Estimates for ideal, clean interfaces

We ran ML-r2SCAN+rVV10 on RbBr(100) on OsSb2(101) and found that its W_sep is 0.41 J m⁻².
When Mo(110) on Sr2ZnN2(110) is calculated with ML-r2SCAN+rVV10 (remark: this method failed a lab check: work of separation), the W_sep is 2.36 J m⁻².
When Nb3Ge(110) on KPrS2(10-14) is calculated with ML-r2SCAN+rVV10 (remark: this method failed a lab check: work of separation), the W_sep is 1.42 J m⁻².
We ran ML-r2SCAN+rVV10 on TaB(010) on ZrNi3(10-10) and found that its W_sep is 5.38 J m⁻².
We ran ML-r2SCAN+rVV10 on BaNb4O6(001) on FeF2(001) (remark: this method failed a lab check: work of separation) and found that its W_sep is 1.42 J m⁻².
We ran ML-r2SCAN+rVV10 on the CuZn(110)–valentinite-structured Sb2O3(100) interface (remark: this method failed a lab check: a work of adhesion's change between two substrates) and found that its W_sep is 0.28 J m⁻².
We ran ML-r2SCAN+rVV10 on FePd(101) on IrSi(011) and found that its W_sep is 3.15 J m⁻².
When ZrB2(10-11) on Er(10-10) is calculated with ML-r2SCAN+rVV10, the W_sep is 3.13 J m⁻².